Estimates for ideal, clean interfaces

- CuAl2(110) on a ThTe(111) substrate: surrogate r2SCAN+rVV10 work of separation 2.3 J/m²